Estimates, from a fitted model

Students should remember that Cd5RhY has an ML-estimated Debye θ of 273 K.
At room temperature, BaTe0.8Hf0.2O3 has an ML-estimated band gap of 3.6 eV.
Ga1.8Cu0.2Se2.95: ML-estimated thermal conductivity λ = 1.7 W/m·K
The room-temperature ML-estimated transverse sound velocity v_T in Cd0.07In0.97Te0.03As0.93 is 2.13 km s⁻¹.
Hi all, just a reminder that the ML-estimated elastic constant C11 of LaSc is 61 GPa.
Answer: the room-temperature ML-estimated coefficient of thermal conductivity of F6MoZn is 1.81 W/(m K).
AlCoInMn exhibits an ML-estimated incompressibility of 118 GPa.
Likewise, S4SiTi3 possesses an ML-estimated incompressibility of 113 GPa.
We study Bi0.05Sb0.95, whose ML-estimated elastic constant C33 is 46.1 GPa.
Exercise 4. Use the fact that the ML-estimated hardness of Bi3O12Sc5 is 7.5 GPa.
We study ClGaO, whose ML-estimated thermal conductivity is 7.5 W m⁻¹ K⁻¹.
Near room temperature, the ML-estimated Vickers hardness H_V of Er2O13Pb3Zr2 is 7.2 GPa.